{"formula": "cobalt iridium fluoride CoIrF6", "sg": "P-31c", "xc": "ML-r²SCAN+U", "remark": "without LO-TO splitting", "top zone-centre optical mode [1/cm]": 637}
{"formula": "a-Si0.9Sr0.1O0.36N1.03", "xc": "ML-r2SCAN", "remark": "a learned potential made the glass", "static dielectric constant": 8.5}
{"formula": "PdSn/Si(111) Schottky contact, with Sb segregation", "xc": "ML-r2SCAN", "interfacial energy [J/m²]": 0.67}
{"formula": "Li-Hf-Au-Ag compound Li2HfAu2Ag", "sg": "P4/mmm", "xc": "ML-r2SCAN", "bulk resistivity at room temperature [μΩ·cm]": 16.0}
{"formula": "hafnium tin carbide Hf5Sn3C", "sg": "P6_3/mcm", "xc": "ML-r2SCAN", "predicted band gap E_g [eV]": 0.00}
{"formula": "terbium sulfide TbS2", "sg": "P4/nmm", "case": "(111) surface plane", "xc": "ML-r2SCAN", "*NH2 adsorption energy ΔE from r2SCAN [eV]": -0.02}
{"formula": "Sr2La2O5", "sg": "R-3m", "xc": "ML-r²SCAN+rVV10", "incompressibility [GPa]": 108}
{"formula": "a-Nb2O5-SiO2-P2O5 (33.3 mol% Nb2O5 and 5.6 mol% P2O5, balance SiO2)", "xc": "ML-r²SCAN+rVV10", "remark": "a learned potential made the glass", "mass density (ρ) [g/cc]": 3.16}